# A fitted model's guesses

formula & functional & interfacial energy γ [J/m^2] \\
\hline
Pb contact on InAlAs$_2$ (110) & ML-r²SCAN & 0.5 \\
RhIn contact on GaSb (110) & ML-r²SCAN & 0.5 \\
ErPt$_2$ contact on c-BN (110) & ML-r²SCAN & 3.4 \\
TaIr$_3$ contact on CdZnTe$_2$ (001) & ML-r²SCAN & 1.5 \\
ErSi contact on Ga$_2$AsP (001) & ML-r²SCAN & -0.4 \\
Nb3Ir on ZnO(000-1) & ML-r²SCAN & -1.0 \\
ScIr contact on CdZnTe$_2$ (110) & ML-r²SCAN & 0.5 \\
Be on ZnO(0001) & ML-r²SCAN & -4.7 \\
PdSn contact on AlAs (110) & ML-r²SCAN & 0.9 \\
RhSb contact on Si (111) & ML-r²SCAN & -0.1 \\
IrSn$_2$ contact on ZnS (001) & ML-r²SCAN & 1.1 \\
Pd$_2$As contact on β-Ga$_2$O$_3$ (001) & ML-r²SCAN & 1.6 \\
Hf$_3$Ge$_2$ contact on Si (111) & ML-r²SCAN & 0.7 \\
Mg$_2$La contact on SiGe (110) & ML-r²SCAN & -0.7 \\
YNi contact on Ge (001) & ML-r²SCAN & -1.2 \\
Sc$_3$Si$_5$ contact on InGaP$_2$ (001) & ML-r²SCAN & 0.0 \\
MgIr$_2$ contact on O-terminated diamond (111) & ML-r²SCAN & -2.4 \\
HfC contact on AlAs (001) & ML-r²SCAN & 1.1 \\
Fe$_3$Si contact on BeTe (110) & ML-r²SCAN & 2.3 \\
Ta contact on SiGe (001) & ML-r²SCAN & 0.3 \\
LaPt2 on InAlAs2(110) & ML-r²SCAN & 0.2 \\
ErAs contact on Si (001), with segregated Te & ML-r²SCAN & 1.1 \\
La$_3$S$_4$ contact on BAs (001) & ML-r²SCAN & 0.5 \\
Ni2Si on AlGaN2(10-10) & ML-r²SCAN & 2.0 \\
ScNiSi contact on InAlAs$_2$ (110) & ML-r²SCAN & 0.5 \\
MgAg contact on β-Ga$_2$O$_3$ (001) & ML-r²SCAN & -2.4 \\
Co$_3$B contact on 4H-SiC (0001) & ML-r²SCAN & 2.2 \\
ScAs on SiGe(001) & ML-r²SCAN & 1.1 \\
MoB contact on In$_2$AsP (001) & ML-r²SCAN & 1.6 \\
AuZn on SiGe(110) & ML-r²SCAN & 0.8 \\
LaPb$_3$ contact on ZnO (000-1) & ML-r²SCAN & -1.7 \\
PdCoO2 on Si(110), with segregated Cl & ML-r²SCAN & -4.7 \\